Estimated by a model fitted to DFT

crystal & space group & case & functional & remark & result \\
\hline
c-Si & - & complex formed by As at a substitutional site and Pd at a substitutional site & ML-estimated hybrid DFT (HSE06) & shallow levels aren't counted & (0/1-) level relative to the valence band maximum 1.02 eV \\
4H-SiC & P63mc & Cl on C's site next to S on C's site & surrogate hybrid DFT (HSE06) & shallow levels aren't counted & (5+/4+) level relative to the valence band maximum 1.02 eV \\
C & Fd-3m & Be on C's site next to Bi on C's site & ML-estimated hybrid DFT (HSE06) & - & association energy for (Be_C-Bi_C)′ formed from Be_C′′ + Bi_C^{•} (positive = bound) 3.51 eV \\
fluorite-type CoSi2 & - & O–vacancy pair moving on the Si sublattice & ML-predicted DFT (r2SCAN) & - & migration barrier 1.92 eV \\
zinc blende GaAs & - & complex formed by Ba replacing Ga and Cu replacing Ga & ML-estimated hybrid DFT (HSE06) & - & association energy for neutral defects (positive = bound) 0.74 eV \\
hafnon (HfSiO4) & - & complex formed by Al replacing Hf and La replacing Hf & ML-estimated hybrid DFT (HSE06) & shallow levels aren't counted & (1+/0) level relative to the valence band maximum 0.18 eV \\
zinc blende InP & - & Ni diffusing interstitially, q=0 & ML-estimated hybrid DFT (HSE06) & - & migration barrier 0.72 eV \\
sphalerite ZnSe & - & complex formed by a missing Zn atom and interstitial F & surrogate hybrid DFT (HSE06) & - & association energy for neutral defects (positive = bound) 1.03 eV \\
cubic GaSb & - & complex formed by Cu replacing Ga and interstitial H & estimated hybrid DFT (HSE06) & - & association energy for Fermi level at the valence band maximum (positive = bound) 0.65 eV \\
monoclinic ZrO2 & P2_1/c, no. 14 & complex formed by Mg replacing Zr and a missing Zr atom & ML-estimated hybrid DFT (HSE06) & - & association energy for (Mg_Zr-v_Zr)′′′′ formed from Mg_Zr′′ + v_Zr′′ (positive = bound) 0.16 eV \\
θ-Al2O3 & - & Ta–vacancy pair moving on the Al sublattice, q=-2 & ML-estimated DFT (r2SCAN) & - & migration barrier 2.68 eV \\
2H-WS2 & P63/mmc & Se on S's site next to a vacancy of S & surrogate hybrid DFT (HSE06) & - & association energy for (Se_S-v_S)′ formed from Se_S^{×} + v_S′ (positive = bound) 0.06 eV \\